compound, symmetry, case, functional, remark, result
AlMg2LiS4, "Pmn21, No. 31", -, ML-DD-RSH-CAM with spin-orbit coupling, -, estimated band gap 6.0 eV
LaB6 on CdZnTe2(110), -, -, ML-r2SCAN meta-GGA, -, interface energy 1.0 J/m²
Pb2ZnMn5O15, "Cmc21, No. 36", -, ML-HSE06 hybrid DFT, -, electronic permittivity 6.3
Ga5Bi3O12, "Ia-3d, No. 230", H at an interstitial site (H_{i}), "an ML model of the study of a defect (r²SCAN, against HSE06's band edges)", further charges may be stable, "defect's formation energy in mid-gap, under the growth that favours it 1.1 eV"
interface between Ni(111) and Ta-ended TaB2(0001), -, -, ML-r²SCAN+rVV10, this method failed a lab check, work of separation 5.6 J/m²
glassy Si37Te30Se33 (at.%), -, -, an ML model of a learned potential, -, density 3.6 g/cm³
Al3OF7, "Cmcm, No. 63", -, ML-r2SCAN meta-GGA, -, energy of formation -3.7 eV per atom
ZrCdO3, "Pnma, No. 62", missing O atom (v_{O}), ML-DD-RSH-CAM, further charges may be stable, transition level above valence band (+1/0) 4.2 eV
SnSrRb2Te4, "I-42m, No. 121", -, ML-r2SCAN meta-GGA, -, bulk modulus 17 GPa
Au4Zn3Lu4, "Pmc21, No. 26", -, ML-r2SCAN meta-GGA, -, plasma frequency 3.6 eV
Nb2Zr4Mg2Ca2O15, "P21/m, No. 11", -, ML-r2SCAN meta-GGA, without LO-TO splitting, top optical phonon 749 cm⁻¹
Ag3Ba, "P63/mmc, No. 194", (10-10) slab, ML-r2SCAN meta-GGA, -, work function 3.0 eV